AgF6Na [No. 162]
functional: ML-r2SCAN
average electron effective mass: 6.5 mₑ

LaInH2Pb2Se4 [P1]
functional: ML-r²SCAN+rVV10
K0: 38.0 GPa

Co3O5Rb12Sc9 [No. 2]
functional: ML-r²SCAN, quasi-harmonic to first order
r²SCAN orientation-averaged coefficient of linear thermal expansion at 300 K: 23.3 ×10⁻⁶ K⁻¹

LuB2 deposited on β-Ga2O3(-201)
functional: ML-r2SCAN
specific interfacial energy: -3.70 J/m²

Co7O20Te3 [No. 10]
functional: ML-r²SCAN+U
G-modulus: 110 GPa

cubic LiCl(100)/tetragonal Sr4As2O(001) heterojunction
functional: ML-r²SCAN+rVV10 with HSE06 band edges
valence-band edge of the film above that of the substrate: -3.87 eV

junction between In0.5625Al0.4375As0.75Sb0.25 and GaAsSb (Sb content 37.5%), coherently strained to (001)-oriented AlSb
functional: ML-HSE06 with spin–orbit coupling
remark: this method failed a lab check
conduction-band edge of the second layer above that of the first layer: -0.27 eV

a-Mg0.4Zr0.31La0.29O1.455
functional: ML-r²SCAN+rVV10
remark: a learned potential made the glass
Young's modulus E: 110 GPa

I2IrLa2 [No. 62]
functional: ML-r2SCAN
estimated VBM–CBM gap: 0.00 eV

LaNiSi2 [No. 6], neutral vacancy on the silicon sublattice, Si-rich growth conditions
functional: ML-r2SCAN
formation energy E_f: 1.57 eV

strontium aluminate [No. 40]
functional: ML-r2SCAN
average lattice thermal conductivity κL at 300 K without isotope scattering (Boltzmann transport equation, r2SCAN): 2.26 W/mK

TiZn3 on ZnSe(001)
functional: ML-r²SCAN with HSE06 band edges
remark: this method failed a lab check
n-type SBH: 1.03 eV

AlCa2Pt3 [No. 8]
functional: ML-r2SCAN
plasma frequency ωp: 4.03 eV

FeNb2O4S2 [No. 13]
functional: ML-r²SCAN+U and PBEsol+U
high-frequency dielectric constant ε∞: 9.6

Te0.83Sn0.11Ge0.06 glass
functional: ML-r²SCAN+rVV10
remark: a learned potential made the glass
mass per unit volume: 5.81 g/cc

amorphous P67As33 oxide
functional: ML-r²SCAN+rVV10
remark: a learned potential made the glass
mass per unit volume: 3.11 g/cc